Within ML-r2SCAN, Sr3BCNBr2 (Pnma, orthorhombic) is found to have a predicted direct band gap of 2.30 eV.

Dy10Te4RuPt3 (P4mm, tetragonal) was studied in ML-r2SCAN, where its R at the reflectance dip equals 32.0 %.

VWCr (I4mm) was studied in ML-r2SCAN, where its interband contribution to ε2 at 0.75 eV equals 41.1.

Within ML-r2SCAN + SOC, Si6H20N3O8P (I-4m2, tetragonal) is found to have an energy separation of the spin-split valence bands of 0.01 meV.